Neural-network predictions for materials that may not exist:

When Nb(110) on LaInO3(010) (orthorhombic perovskite structure) is calculated with ML-r2SCAN+rVV10 with HSE06 band edges, the Schottky barrier height for electrons is 1.0 eV.
When Y8Mg7Ga16CuAu32 [No. 166] is calculated with ML-r2SCAN, the estimated band gap is 0.0 eV.
We ran ML-r2SCAN+rVV10 on K2VTe2Se [C2/m] and found that its estimated band gap is 0.8 eV.
When Zn4Ga2Cu5Ag4 [No. 146] is calculated with ML-r2SCAN, the ΔEf is 0.0 eV per atom.
We ran ML-PBEsol on BaDy2Pd (031) [No. 62] and found that its work function Φ is 2.8 eV.
When Li4TaTi4Nb3O20 (01-1) [No. 2] is calculated with ML-r2SCAN+rVV10, the surface energy σ is 1.0 J m⁻².
When the Ag_P + P_Ag antisite pair in BaAgP [No. 12] (charge: 0) is calculated with ML-r2SCAN+rVV10, the E_f (close antisite pair) is 1.9 eV.
We ran ML-r2SCAN on Hf7La [No. 82] and found that its plasma energy is 2.3 eV.
When glassy 79.6ZrO2–7.5Ta2O5–12.9HfO2 (mol%) is calculated with ML-r2SCAN (remark: a learned potential made the glass), the low-frequency dielectric constant is 23.
We ran ML-r2SCAN+U and HSE06 on Ba2ScO3F [No. 129] and found that its ε∞ is 3.5.
When Sr6Al5Sb [No. 4] is calculated with ML-r2SCAN, the plasma energy is 1.2 eV.
We ran ML-r2SCAN+rVV10 on amorphous Ge25Te45In30 (remark: a learned potential made the glass) and found that its ΔE_form is -0.1 eV per atom.
We ran an ML model of a dielectric-dependent hybrid with spin–orbit coupling on the junction between LaSc0.75Ga0.25O3 and KTaO3, strained to PbHfO3 (001) (remark: this method failed a lab check) and found that its valence band offset (LaGa0.25Sc0.75O3 relative to KTaO3) is -0.1 eV.
We ran ML-r2SCAN+rVV10 on amorphous Hf71Al29 oxynitride with 51% N (remark: a learned potential made the glass) and found that its dens. is 8.5 g/cm3.
We ran an ML model of the study of a defect (r2SCAN+rVV10, against HSE06's band edges) on Pd incorporated on the Ag sublattice (Pd_Ag) in AgPS3 [No. 12] (remark: further charges may be stable) and found that its mid-gap defect formation energy in the most favourable chemical-potential limit is 1.0 eV.
When the junction between BaTi0.5Zr0.5O3 and SrSnO3, strained to SrZr0.75Hf0.25O3 (001) is calculated with an ML model of a dielectric-dependent hybrid with spin–orbit coupling (remark: this method failed a lab check), the valence band offset (BaZr0.5Ti0.5O3 relative to SrSnO3) is 0.6 eV.
When K2SiMo3Se2S13 (110) [No. 57] is calculated with ML-r2SCAN, the ionization energy is 4.8 eV.
When CdS(10-10) covered by Yb is calculated with ML-r2SCAN, the specific interfacial energy is -4.6 J m⁻².
We ran ML-r2SCAN+D3 on glassy Si45Ge6Ga10Sb39 (remark: a learned potential made the glass) and found that its energy of formation per atom is -0.1 eV per atom.
When the junction between InP0.375As0.625 and MgTe0.5625S0.4375, strained to GaAs (001) is calculated with ML-HSE06 with spin–orbit coupling (remark: this method failed a lab check), the valence band offset (InAs0.625P0.375 relative to MgS0.4375Te0.5625) is 0.6 eV.
We ran ML-r2SCANh on ordered CdTe0.25Se0.75 [No. 121] and found that its estimated band gap is 1.5 eV.
We ran ML-r2SCAN with HSE06 band edges on H-terminated diamond(001) covered by RhBi (remark: this method failed a lab check) and found that its Schottky barrier height for electrons is 4.9 eV.
When Hf6Zr17N4O12 [No. 139] is calculated with ML-r2SCAN, the estimated band gap is 0.0 eV.
When Na2Zn2UO2S4 [No. 2] is calculated with ML-r2SCAN, the static dielectric constant is 11.